Estimated by a model fitted to DFT

Within surrogate HSE06, As on Ga's site next to interstitial Be in wurtzite GaN in P63mc (remark: shallow levels aren't counted) is found to have a transition level above valence band (+2/+1) of 2.88 eV.
Within ML-HSE06, W on Hf's site next to interstitial Ni in HfO2 in Pca21 (remark: shallow levels aren't counted) is found to have a transition level above valence band (+4/+3) of 1.99 eV.